Values estimated by a neural network for known or invented materials (not calculations).

With ML-r²SCAN, we obtain for CaCd4S5 [C2/m] a mean sound speed of 2.93 km/s.
With ML-r²SCAN, we obtain for ScZnGa2 intermetallic [P4/mmm, no. 123] a mean sound speed of 3.58 km/s.
With ML-r²SCAN, we obtain for Ti18Cu3Te6Mo3S4 [P-62m, no. 189] a mean sound speed of 3.38 km/s.
Calculations on CeIrGa intermetallic [P-62m, no. 189] with ML-r²SCAN yield a mean sound speed of 2.18 km/s.
With ML-r²SCAN, we obtain for HfNbMgSi2 (hafnium niobium magnesium silicide) [C2/m, no. 12] a mean sound speed of 3.93 km/s.
Calculations on As6O13 [C2/m, no. 12] with ML-r²SCAN+U yield a mean sound speed of 3.25 km/s.
With ML-r²SCAN, we obtain for CaCu3Al4 intermetallic [P4/mmm, no. 123] a mean sound speed of 3.74 km/s.
Calculations on Zr3Nb4W intermetallic [P4/mmm, no. 123] with ML-r²SCAN yield a mean sound speed of 2.19 km/s.
Calculations on LiErS2 (lithium erbium sulfide) [R-3m, no. 166] with ML-r²SCAN+rVV10 yield a mean sound speed of 2.86 km/s.
With ML-r²SCAN, we obtain for La3Mg2Au3Al [Amm2] a mean sound speed of 1.93 km/s.
With ML-r²SCAN+rVV10, we obtain for Ag2MgSiTe4 [I-4, no. 82] a mean sound speed of 1.80 km/s.
Calculations on Y2HfN2Se2 [I4/mmm, no. 139] with ML-r²SCAN yield a mean sound speed of 3.50 km/s.